At the ML-r²SCAN with HSE06 band edges level, ErPt₂ on a ZnO(101̄0) substrate (remark: this method failed a lab check; 4f levels left out) shows an n-SBH of -0.25 eV.
At the ML-r²SCAN with HSE06 band edges level, Zr₂Pd on a c-BN(110) substrate (remark: this method failed a lab check) shows an n-SBH of 3.20 eV.
According to ML-r²SCAN with HSE06 band edges, AuPb₂ on an AlN(0001̄) substrate (remark: this method failed a lab check) has an n-SBH of 3.71 eV.
At the ML-r²SCAN with HSE06 band edges level, BaGe on a Ge(001) substrate (remark: this method failed a lab check) shows an n-SBH of 0.50 eV.
According to ML-r²SCAN with HSE06 band edges, La on a c-BN(110) substrate (remark: this method failed a lab check) has an n-SBH of 2.59 eV.
At the ML-r²SCAN with HSE06 band edges level, NbPt₂ on an AlGaAs₂(110) substrate (remark: this method failed a lab check) shows an n-SBH of 0.89 eV.
At the ML-r²SCAN with HSE06 band edges level, CaGe on a 3C-SiC(001) substrate (remark: this method failed a lab check) shows an n-SBH of 0.40 eV.
At the ML-r²SCAN with HSE06 band edges level, TiZn₂ on a 4H-SiC(0001) substrate (remark: this method failed a lab check) shows an n-SBH of 0.98 eV.